Machine-learning estimates, not calculations

compound  theory  remark  result
rhombohedral molybdenum disulfide (0001) covered by cubic magnesium aluminate (100)  surrogate r2SCAN+rVV10  -  work of interfacial separation 0.27 J/m2
antimony(0001)/lanthanum hexaboride (111) (calcium hexaboride structure)  surrogate r2SCAN+rVV10  this method has passed no lab check, and failed one on pairs that react  work of separation (WoS) 0.54 J/m2
cubic BaNbO3(111) covered by cubic iridium(110)  surrogate r2SCAN+rVV10  -  work of interfacial separation 4.01 J/m2
calcium ferrite-type strontium indate (100) covered by cubic germanium(110)  surrogate r2SCAN+rVV10  -  work of interfacial separation 1.8 J/m2
orthorhombic hafnium pentatelluride (010) covered by hexagonal Zr5Si3(0001)  surrogate r2SCAN+rVV10  -  work of interfacial separation 1.89 J/m2
tetragonal copper tungsten sulfide (001) covered by monoclinic cobalt monogermanide (001)  surrogate r2SCAN+rVV10  this method failed a lab check: work of separation  work of interfacial separation 1.41 J/m2
CsCl-type YbPd(110) covered by hexagonal tantalum diboride (10-12)  surrogate r2SCAN+rVV10  -  work of interfacial separation 2.78 J/m2
hexagonal lanthanum(0001) covered by body-centered cubic molybdenum(111)  surrogate r2SCAN+rVV10  -  work of interfacial separation 3.2 J/m2
Ba(110) on PbWO4(001) (scheelite structure)  surrogate r2SCAN+rVV10  this method failed a lab check: a work of adhesion's change between two substrates  work of separation (WoS) 1.26 J/m2
R-3m PdCoO2(01-12) on Pnma YCuS2(100)  surrogate r2SCAN+rVV10  this method failed a lab check: work of separation  work of interfacial separation 1.57 J/m2
α-GaF3(01-12) covered by cubic iron rhodium (110)  surrogate r2SCAN+rVV10  this method failed a lab check: work of separation  work of interfacial separation 0.85 J/m2
ruthenium aluminide (110)/tungsten trioxide (001) (monoclinic tungsten trioxide structure)  surrogate r2SCAN+rVV10  this method failed a lab check: a work of adhesion's change between two substrates  work of separation (WoS) 1.13 J/m2
tetragonal magnesium silicon arsenide (100) covered by hexagonal cadmium(10-11)  surrogate r2SCAN+rVV10  this method failed a lab check: work of separation  work of interfacial separation 1.02 J/m2
tetragonal zinc germanium phosphide (101) covered by face-centered cubic lead(111)  surrogate r2SCAN+rVV10  this method failed a lab check: work of separation  work of interfacial separation 0.95 J/m2
orthorhombic Nb2B3(010) covered by delafossite PtCoO2(11-20)  surrogate r2SCAN+rVV10  -  work of interfacial separation 3.93 J/m2
cubic lanthanum monotelluride (100) covered by hexagonal AuSn(10-10)  surrogate r2SCAN+rVV10  -  work of interfacial separation 1.18 J/m2
Pn-3m Cu2O(111) on I4/m Ba2CaWO6(101)  surrogate r2SCAN+rVV10  -  work of interfacial separation 1.12 J/m2
cubic BaMoO3(100) covered by tetragonal ditungsten boride (001)  surrogate r2SCAN+rVV10  -  work of interfacial separation 5.03 J/m2
R-3m Bi2Se3(0001) on P63mc CdSe(10-10)  surrogate r2SCAN+rVV10  -  work of interfacial separation 0.34 J/m2
monoclinic Ti8Se3(001) covered by body-centered cubic sodium(110)  surrogate r2SCAN+rVV10  -  work of interfacial separation 0.97 J/m2
tetragonal Nb3B2(100) covered by cubic ytterbium(110)  surrogate r2SCAN+rVV10  -  work of interfacial separation 2.22 J/m2
cubic Li2AgSb(100) covered by hexagonal scandium diboride (10-11)  surrogate r2SCAN+rVV10  this method failed a lab check: work of separation  work of interfacial separation 2 J/m2
cubic LaPb3(111) covered by orthorhombic dimolybdenum carbide (101)  surrogate r2SCAN+rVV10  -  work of interfacial separation 2.57 J/m2
indium monoselenide (0001) (P63/mmc) covered by tetragonal thallium indium ditelluride (211)  surrogate r2SCAN+rVV10  -  work of interfacial separation 0.24 J/m2